Provenance: each value below was estimated by a machine-learned model emulating the named method, and none was calculated or measured. Some random noise has been added.

Using ML-predicted HSE06, we find that the interstitial trapping energy for an extra Fe atom between lattice sites bound to the vacancy-dopant cluster MgV in Si (Fd-3m) (remark: all defects neutral) is 2.3 eV.
For the Hf_i defect trapped by the dopant-decorated vacancy SnV in germanium, the trap binding energy (last interstitial only, all species neutral, positive if trapped) expected from ML-predicted HSE06 is 2.54 eV.
The entry for a vacancy whose nearest neighbours include two B and one Bi in germanium records the ML-predicted HSE06 total association energy (energy released when the vacancy and all dopants come together, all species neutral) as 1.9 eV.
With the ML-predicted HSE06 functional, the association energy (energy released on pairing, with all species neutral) for Mo at a site normally held by Ge paired with a single Cu interstitial at nearest-neighbour distance in Ge (Fd-3m) works out to 1.9 eV.
For the binding energy (separated minus paired, all defects neutral) for La on the Ge sublattice and the B_Ge substitutional defect side by side in SiGe, the ML-predicted HSE06 value is about 0.97 eV.
